sulphur dichloride (SCl2) (P-3m1) was studied in ML-HSE06+D3, where its estimated band-gap energy equals 2.68 eV.

Within ML-hybrid DFT (HSE06), Cs7Zr7Cu7Sn2Se17S7 (Pc) is found to have an estimated band-gap energy of 1.56 eV.